Estimates for ideal, clean interfaces

Crystal  Theory  Remark  Result
Pnma MoGe2(100) on Pm-3m YZn(111)  ML-estimated r2SCAN+rVV10  -  ideal work of separation (W_sep) 2.81 J/m2
interface between iron(110) and Zr-terminated strontium zirconate (101) (orthorhombic perovskite type)  ML-estimated r2SCAN+rVV10  this method failed a lab check: a work of adhesion's change between two substrates  separation work 1.69 J/m2
film of β-Mo₂N(001) on tetragonal ditantalum boride (001)  ML-estimated r2SCAN+rVV10  -  ideal work of separation (W_sep) 5.16 J/m2
P-3m1 ZrS2(0001) on C2/m AlNbO4(001)  ML-estimated r2SCAN+rVV10  -  ideal work of separation (W_sep) 0.27 J/m2
film of α-Li₃N(11-20) on orthorhombic dicalcium stannide (001)  ML-estimated r2SCAN+rVV10  -  ideal work of separation (W_sep) 1.16 J/m2
I-42d AgGaTe2(103) on Fm-3m BaF2(110)  ML-estimated r2SCAN+rVV10  -  ideal work of separation (W_sep) 0.27 J/m2
Pnma PdSi(011) on P42/mnm MoO2(101)  ML-estimated r2SCAN+rVV10  -  ideal work of separation (W_sep) 1.92 J/m2
film of tetragonal Cr₅B₃(001) on cubic strontium oxide (100)  ML-estimated r2SCAN+rVV10  this method failed a lab check: work of separation  ideal work of separation (W_sep) 1.65 J/m2
film of hexagonal nickel antimonide (10-11) on cubic Laves phase PrPt₂(100)  ML-estimated r2SCAN+rVV10  -  ideal work of separation (W_sep) 2.8 J/m2
film of tetragonal zirconium dihydride (101) on monoclinic Ta₆S(100)  ML-estimated r2SCAN+rVV10  -  ideal work of separation (W_sep) 2.56 J/m2
film of tetragonal yttrium disilicide (103) on tetragonal niobium arsenide (103)  ML-estimated r2SCAN+rVV10  -  ideal work of separation (W_sep) 1.52 J/m2
interface between CuAu(101) and N-terminated tantalum nitride (11−21) (ε-TaN structure)  ML-estimated r2SCAN+rVV10  this method has passed no lab check, and failed one on pairs that react  separation work 2.17 J/m2
film of hexagonal tungsten mononitride (0001) on rhombohedral aluminum fluoride (0001)  ML-estimated r2SCAN+rVV10  this method failed a lab check: work of separation  ideal work of separation (W_sep) 1.19 J/m2
film of tetragonal Ta₅Ge₃(110) on cubic iron(110)  ML-estimated r2SCAN+rVV10  -  ideal work of separation (W_sep) 4.28 J/m2
film of rhombohedral cadmium cyanamide (01-12) on orthorhombic strontium carbonate (101)  ML-estimated r2SCAN+rVV10  -  ideal work of separation (W_sep) 0.6 J/m2
film of trigonal magnesium chloride (0001) on orthorhombic silver selenate (001)  ML-estimated r2SCAN+rVV10  -  ideal work of separation (W_sep) 0.29 J/m2